{"formula": "Zr6Ta3Ga2N9", "sg": "P-3m1", "xc": "ML-r²SCAN", "estimated Eg [eV]": 0.00}